Surrogate-model predictions

formula  system  method  remark  (+4/+2) level measured from the valence band maximum [eV]
monoclinic ZrO2  As on O's site next to N on O's site  ML-predicted HSE06  shallow levels aren't counted  2.11